Surrogate-model predictions

Q: What does surrogate r2SCAN+rVV10 give for Nb3Sn(100) [Pm-3n] covered by Fe2B(001) [I4/mcm]?
A: The ideal work of separation is 4.48 J m⁻².

Task: estimate the surrogate r2SCAN+rVV10 result for Pmmn RuB2(100) on I4/mmm La2BiO2(103).
Answer: ideal work of separation 1.66 J m⁻²

Task: estimate the surrogate r2SCAN+rVV10 result for Mo(110) on top of NaTaO3(001) (remark: this method failed a lab check: a work of adhesion's change between two substrates).
Answer: ideal work of separation 1.89 J m⁻²

Task: estimate the surrogate r2SCAN+rVV10 result for BaO2(001) [I4/mmm] covered by CoSi(100) [P2_13] (remark: this method failed a lab check: work of separation).
Answer: ideal work of separation 1.96 J m⁻²

Q: What does surrogate r2SCAN+rVV10 give for ZnGa2Se4(100) [I-4] covered by Cu(100) [Fm-3m] (remark: this method failed a lab check: work of separation)?
A: The ideal work of separation is 0.96 J m⁻².

Task: estimate the surrogate r2SCAN+rVV10 result for Fm-3m LiF(100) on F-43m ScNiSb(100).
Answer: ideal work of separation 0.48 J m⁻²

Q: What does surrogate r2SCAN+rVV10 give for CuAu(101) on top of CaZrO3(001) (remark: this method failed a lab check: a work of adhesion's change between two substrates)?
A: The ideal work of separation is 1.02 J m⁻².

Q: What does surrogate r2SCAN+rVV10 give for Pb(001) on N-ended TaN(0001) (tungsten carbide structure) (remark: this method has passed no lab check, and failed one on pairs that react)?
A: The ideal work of separation is 1.55 J m⁻².

Task: estimate the surrogate r2SCAN+rVV10 result for PdAs2(110) [Pa-3] covered by Mo(110) [Im-3m].
Answer: ideal work of separation 3.44 J m⁻²

Q: What does surrogate r2SCAN+rVV10 give for ScNi2(100) [Fd-3m] covered by TaAs(103) [I4_1md]?
A: The ideal work of separation is 2.94 J m⁻².

Task: estimate the surrogate r2SCAN+rVV10 result for SrHfO3(001) [Pnma] covered by MoSi2(001) [I4/mmm] (remark: this method failed a lab check: work of separation).
Answer: ideal work of separation 1.78 J m⁻²

Q: What does surrogate r2SCAN+rVV10 give for GeAsSe(001) [Pnna] covered by TaN(100) [Fm-3m] (remark: this method failed a lab check: work of separation)?
A: The ideal work of separation is 1.06 J m⁻².

Q: What does surrogate r2SCAN+rVV10 give for Ti(0001) on top of Ta-terminated Ta2B(001) (remark: this method has passed no lab check, and failed one on pairs that react)?
A: The ideal work of separation is 4.66 J m⁻².

Q: What does surrogate r2SCAN+rVV10 give for CaZn2P2(10-11) [P-3m1] covered by La2GeI2(0001) [R-3m]?
A: The ideal work of separation is 0.27 J m⁻².

Task: estimate the surrogate r2SCAN+rVV10 result for R32 Ni3S2(10-11) on Fm-3m NaBr(100) (remark: this method failed a lab check: work of separation).
Answer: ideal work of separation 0.67 J m⁻²

Q: What does surrogate r2SCAN+rVV10 give for I-42d AgAlTe2(101) on P3121 BiPO4(10-10)?
A: The ideal work of separation is 0.76 J m⁻².

Q: What does surrogate r2SCAN+rVV10 give for CrI3(0001) [R-3] covered by ZrSiO4(100) [I4_1/amd]?
A: The ideal work of separation is 0.27 J m⁻².

Task: estimate the surrogate r2SCAN+rVV10 result for Fm-3m VH2(111) on Fm-3m ScS(100).
Answer: ideal work of separation 1.09 J m⁻²

Q: What does surrogate r2SCAN+rVV10 give for Im-3m Nb(111) on P-3m1 Co2AlSi2(0001)?
A: The ideal work of separation is 4.41 J m⁻².

Task: estimate the surrogate r2SCAN+rVV10 result for BiVO4(010) [C2/c] covered by TaN(100) [Fm-3m] (remark: this method failed a lab check: work of separation).
Answer: ideal work of separation 2.31 J m⁻²

Q: What does surrogate r2SCAN+rVV10 give for Cu3Au(111) on La2SiO5(−101) (X1 oxyorthosilicate structure) (remark: this method failed a lab check: a work of adhesion's change between two substrates)?
A: The ideal work of separation is 0.95 J m⁻².

Task: estimate the surrogate r2SCAN+rVV10 result for TlCl(110) [Pm-3m] covered by RbI(110) [Fm-3m].
Answer: ideal work of separation 0.27 J m⁻²

Q: What does surrogate r2SCAN+rVV10 give for SiO2(001) [I-42d] covered by LaPd3(100) [Pm-3m] (remark: this method failed a lab check: work of separation)?
A: The ideal work of separation is 2.49 J m⁻².

Q: What does surrogate r2SCAN+rVV10 give for Pt(100) [Fm-3m] covered by WSi2(101) [I4/mmm]?
A: The ideal work of separation is 4.85 J m⁻².